Cs2ZrBi2O6 in P-3m1 was studied in ML-r2SCAN with spin–orbit coupling, where its conduction-band spin splitting equals 0 meV.

AlCrSO6 in P-31c, no. 163 was studied in ML-r2SCAN+U and HSE06, where its largest ωLO among the polar modes equals 972 cm⁻¹.